Machine-learning estimates, not calculations

Within ML-HSE06, a complex of chlorine replacing an oxygen atom and lutetium on the zirconium site in monoclinic ZrO2 (remark: shallow levels aren't counted) is found to have a +4/+2 level below the conduction band minimum of 4.88 eV.

Within ML-estimated HSE06, Al on Hf's site next to interstitial Mn in polar orthorhombic HfO2 (remark: shallow levels aren't counted) is found to have a +3/+2 transition level relative to the CBM (downward) of 4.16 eV.